Calculated results with some random noise added

With approximate HSE06 hybrid DFT, we obtain for a nearest-neighbor Ca_Al–H_i pair in α-aluminum oxide (R-3c, No. 167) a pair binding energy (Ca_Al⁺ + H_i⁺ -> (Ca_Al–H_i)²⁺, positive means attraction) of 0.37 eV.

Calculations on a nearest-neighbor Mg_Zn–v_O pair in IGZO (InGaZnO4) (P2/m, No. 10) (chemically ordered alloy) with approximate HSE06 hybrid DFT yield a pair binding energy (Mg_Zn⁰ + v_O²⁺ -> (Mg_Zn–v_O)²⁺, positive means attraction) of -0.34 eV.

With approximate HSE06 hybrid DFT, we obtain for a nearest-neighbor Ca_La–Hf_Al pair in rhombohedral LAO a pair binding energy (E_F = E_v + E_g/2, positive means attraction) of 0.25 eV.

With approximate HSE06 hybrid DFT, we obtain for a nearest-neighbor Ca_Al–Si_Al pair in wurtzite aluminum nitride (P6_3mc, No. 186) a pair binding energy (Ca_Al⁺ + Si_Al⁺ -> (Ca_Al–Si_Al)²⁺, positive means attraction) of -0.36 eV.

With approximate HSE06 hybrid DFT, we obtain for a nearest-neighbor Ge_Si–Co_i pair in diamond cubic silicon (Fd-3m, No. 227) a pair binding energy (Ge_Si⁰ + Co_i⁺ -> (Ge_Si–Co_i)⁺, positive means attraction) of 0.11 eV.

Calculations on a nearest-neighbor N_C–v_C pair in 4H-silicon carbide with approximate HSE06 hybrid DFT yield a pair binding energy (N_C⁺ + v_C⁰ -> (N_C–v_C)⁺, positive means attraction) of -0.15 eV.

Calculations on a nearest-neighbor Mg_Hf–Y_Hf pair in monoclinic hafnia with approximate HSE06 hybrid DFT yield a pair binding energy (Mg_Hf⁰ + Y_Hf⁻ -> (Mg_Hf–Y_Hf)⁻, positive means attraction) of 0.1 eV.

Calculations on F on O's site next to Ge on Si's site in alpha-quartz SiO2 (P3221) with approximate HSE06 hybrid DFT yield a pair binding energy (F_O⁺ + Ge_Si⁰ -> (F_O–Ge_Si)⁺, positive means attraction) of 0.13 eV.

Calculations on P on N's site next to Si on Ga's site in wurtzite GaN (P63mc) with approximate HSE06 hybrid DFT yield a pair binding energy (neutral pair from neutral constituents, positive means attraction) of 0.28 eV.

Calculations on a nearest-neighbor Hf_Zr–Nb_Zr pair in baddeleyite (zirconium dioxide) with approximate HSE06 hybrid DFT yield a pair binding energy (neutral pair from neutral constituents, positive means attraction) of -0.08 eV.